Estimates, from a fitted model

Columns: ML-estimated lattice constant a [Å]; ML-estimated Debye temperature θ_D [K]; ML-estimated thermal conductivity [W m⁻¹ K⁻¹]
EuLa2Te4 (I-43d), 11.14 183 0.83
AsWClO4 (P4/nmm), 8.00 241 1.92
ZnYbAsO (P4/nmm), 3.832 270 2.76